# Values estimated by a neural network

Calculations on Ga4In6Be15Se30 (space group #1) (at a temperature of 300 K) with ML-r²SCAN+rVV10 yield a lattice thermal conductivity without isotope scattering of 6.7 W m⁻¹ K⁻¹. With ML-r2SCAN, we obtain for the Na16Zn3Sb4PtO23(10-2) surface (space group #7) a surface energy σ of 0.81 J/m^2. Calculations on SrPdAl3 (space group I4mm) with ML-r2SCAN yield a formation energy per atom of -0.56 eV atom⁻¹. Calculations on Zn vacancy diffusion in Al6Zn2O11 (space group #58) (ion charge: 2, path: the easiest) with ML-HSE06 on a learned potential's paths yield a migration barrier Em of 0.72 eV.